# Learned estimates of DFT results

crystal  theory  remark  mass density [g/cm³]
In0.51Zn0.32Te0.17O1.425 glass  ML-r2SCAN+rVV10  a learned potential made the glass  6.30
amorphous B68Si26Co6 oxynitride with 24% N  ML-r2SCAN+rVV10  a learned potential made the glass  2.19